Machine-learning estimates for real and hypothetical materials.

| Compound | Theory | Electron barrier [eV] |
|---|---|---|
| Pt3Sn(111) on top of ZrO2(001) (tetragonal zirconia structure) | ML-r2SCAN+rVV10 with HSE06 band edges | 1.6 |
| Pd(001) on top of MgF2(100) (rutile type) | ML-r2SCAN+rVV10 with HSE06 band edges | 3.1 |
| CoAl(110) on SiO2(0001) (quartz structure) | ML-r2SCAN+rVV10 with HSE06 band edges | 2.9 |
| TiAl(101) on LiF(110) (rock salt structure) | ML-r2SCAN+rVV10 with HSE06 band edges | 4.9 |
| Pb(111) on top of SnO2-terminated BaSnO3(001) (cubic perovskite type) | ML-r2SCAN+rVV10 with HSE06 band edges | -0.1 |
| Ir(001) on top of BeO(10−10) (wurtzite type) | ML-r2SCAN+rVV10 with HSE06 band edges | 5.9 |
| Bi(0001) on NaTaO3(001) (orthorhombic perovskite structure) | ML-r2SCAN+rVV10 with HSE06 band edges | 0.4 |
| Pb(001) on top of GeO2(100) (rutile structure) | ML-r2SCAN+rVV10 with HSE06 band edges | -0.3 |
| Rh(001) on top of PbWO4(101) (scheelite type) | ML-r2SCAN+rVV10 with HSE06 band edges | 2.2 |
| Pt(111) on top of LiYF4(112) (scheelite type) | ML-r2SCAN+rVV10 with HSE06 band edges | 5.2 |
| Rh(111) on SrHfO3(001) (orthorhombic perovskite structure) | ML-r2SCAN+rVV10 with HSE06 band edges | 2.5 |
| Ni(001) on Li3PO4(010) (lithiophosphate structure) | ML-r2SCAN+rVV10 with HSE06 band edges | 4.1 |
| TiN(001) on top of BaWO4(101) (scheelite type) | ML-r2SCAN+rVV10 with HSE06 band edges | 1.1 |
| Re(0001) on top of LaGaO3(120) (orthorhombic perovskite type) | ML-r2SCAN+rVV10 with HSE06 band edges | 2.3 |
| Cr(110) on Ta3N5(011) (pseudobrookite structure) | ML-r2SCAN+rVV10 with HSE06 band edges | 0.1 |
| Pb(001) on top of SnO2(101) (rutile type) | ML-r2SCAN+rVV10 with HSE06 band edges | -0.3 |
| K(110) on CaZrO3(001) (orthorhombic perovskite structure) | ML-r2SCAN+rVV10 with HSE06 band edges | 0.8 |
| Ir(001) on top of BP(110) (zinc blende type) | ML-r2SCAN+rVV10 with HSE06 band edges | 1.5 |
| Sb(0001) on La-ended La2SiO5(010) (X1 oxyorthosilicate structure) | ML-r2SCAN+rVV10 with HSE06 band edges | 3.1 |
| Os(0001) on top of AlN(10−10) (wurtzite type) | ML-r2SCAN+rVV10 with HSE06 band edges | 3.3 |
| Pb(111) on top of Y2SiO5(−111) (X2 oxyorthosilicate type) | ML-r2SCAN+rVV10 with HSE06 band edges | 2.9 |
| Bi(0001) on top of Hf-terminated SrHfO3(101) (orthorhombic perovskite type) | ML-r2SCAN+rVV10 with HSE06 band edges | 3.2 |
| Al3Sc(111) on CaSnO3(001) (orthorhombic perovskite structure) | ML-r2SCAN+rVV10 with HSE06 band edges | 0.2 |
| Pd(111) on TeO2(100) (paratellurite structure) | ML-r2SCAN+rVV10 with HSE06 band edges | 2.1 |